# Machine-learning estimates for possibly hypothetical materials (not calculations)

We ran ML-BEEF-vdW, on RPBE's structures on a (111)-oriented surface of Y2NiBe2Si in Pmm2 and found that its adsorption energy of H by BEEF-vdW is -0.84 eV.